Rough figures, taken from calculations and perturbed at random.

In the case of Cl migration by the interstitial mechanism in CaF2 (Fm-3m, fluorite-type, charge -1) (remark: In r2SCAN a form with the displaced host atom further from the guest, or the host further rearranged, lies up to 0.5 eV below the lowest compact form; The lowest form's or the saddle's largest moves, in the smaller cell and then in HSE06, add up to over 0.8 Å, so HSE06's value is less sure), the barrier to long-range migration in three dimensions from approximate HSE06 hybrid DFT is 0.10 eV.
We report the approximate HSE06 hybrid DFT (0/-) charge transition level below the CBM for Mg on Si's site next to N on C's site in 4H-SiC (P63mc) as about 2.20 eV.
Approximate HSE06 hybrid DFT puts the association energy (positive = bound) for E_F at the VBM for C on Al's site next to Ti on Al's site in α-Al2O3 (R-3c) at -0.04 eV.
Modelling a phosphorus–indium divacancy in indium monophosphide (remark: v_In–v_P(+2) can rearrange into a lower defect; at or just beyond a band edge in HSE06) with approximate HSE06 hybrid DFT, one finds that the (2+/+) charge transition level below the CBM is 1.46 eV.
For the mean segregation energy ΔE_seg per point defect of a Σ7 twist (111) grain boundary in Rh with H in hole 1 and S in hole 3 and H for its roomy atom and P for its tight atom, approximate r2SCAN meta-GGA yields -0.7 eV.
The predicted association energy (positive = bound) for (B(C)-P(C))^× from B(C)′ + P(C)^• for a substitutional phosphorus impurity neighboring a substitutional boron impurity in cubic diamond (carbon), using approximate HSE06 hybrid DFT, is about 1.28 eV.
Approximate HSE06 hybrid DFT puts the (+/0) charge transition level below the CBM for a gallium vacancy in gallium mononitride at 2.60 eV.
